Q: What does ML-DFT-r2SCAN give for the CuHf/amorphous Al$_{2}$O$_{3}$ interface (remark: a learned potential made the glass)?
A: The unrelaxed W$_{sep}$ is 2.91 J m⁻².

Task: estimate the ML-DFT-r2SCAN result for the crystalline Ta$_{3}$HfC$_{4}$/amorphous Al$_{2}$O$_{3}$ interface (remark: a learned potential made the glass).
Answer: unrelaxed W$_{sep}$ 1.44 J m⁻²

Q: What does ML-DFT-r2SCAN give for the BaSi/amorphous ZrO$_{2}$ interface (remark: a learned potential made the glass)?
A: The unrelaxed W$_{sep}$ is 2.21 J m⁻².

Task: estimate the ML-DFT-r2SCAN result for the Ca$_{3}$Ni/amorphous SiO$_{2}$ interface (remark: a learned potential made the glass).
Answer: unrelaxed W$_{sep}$ 2.64 J m⁻²

Q: What does ML-DFT-r2SCAN give for the Pb$_{3}$Co/amorphous HfO$_{2}$ interface (remark: a learned potential made the glass)?
A: The unrelaxed W$_{sep}$ is 0.24 J m⁻².

Task: estimate the ML-DFT-r2SCAN result for ScZn on amorphous HfO2 (remark: a learned potential made the glass).
Answer: unrelaxed W$_{sep}$ 3.45 J m⁻²

Q: What does ML-DFT-r2SCAN give for the crystalline HfTaN$_{2}$/amorphous Al$_{2}$O$_{3}$ interface, with 4.5 interfacial O atoms per nm² (remark: a learned potential made the glass)?
A: The unrelaxed W$_{sep}$ is 4.54 J m⁻².

Q: What does ML-DFT-r2SCAN give for the crystalline Nb$_{3}$TaC$_{4}$/amorphous Al$_{2}$O$_{3}$ interface (remark: a learned potential made the glass)?
A: The unrelaxed W$_{sep}$ is 1.23 J m⁻².

Q: What does ML-DFT-r2SCAN give for Pd3Pb on amorphous Al2O3 (remark: a learned potential made the glass)?
A: The unrelaxed W$_{sep}$ is 0.58 J m⁻².

Q: What does ML-DFT-r2SCAN give for the crystalline Sc$_{3}$MoC$_{4}$/amorphous ZrO$_{2}$ interface (remark: a learned potential made the glass)?
A: The unrelaxed W$_{sep}$ is 4.05 J m⁻².

Q: What does ML-DFT-r2SCAN give for the crystalline WAlN$_{2}$/amorphous ZrO$_{2}$ interface, with 2 interfacial O atoms per nm² (remark: a learned potential made the glass)?
A: The unrelaxed W$_{sep}$ is 4.29 J m⁻².

Q: What does ML-DFT-r2SCAN give for the crystalline LaNbC$_{2}$/amorphous HfO$_{2}$ interface (remark: a learned potential made the glass)?
A: The unrelaxed W$_{sep}$ is 2.52 J m⁻².